Task: estimate the ML-r2SCAN result for TiGeWO6 (space group #1) (calculated at 300 K).
Answer: four phonon percent of heat carrying phonons scattering 6.5

Q: What does ML-r2SCAN give for VRb7N4 (space group #137) (calculated at 300 K)?
A: The four phonon percent of heat carrying phonons scattering is 13.4.